# Predictions of a model fitted to DFT for known or invented materials (not first-principles results)

Task: estimate the ML-r2SCAN meta-GGA result for VNb2O4 in Pbcm, #57 (temperature: 300).
Answer: average lattice thermal conductivity κ_L at 300 K without isotope scattering (Boltzmann transport equation, r2SCAN) 24.8 W m-1 K-1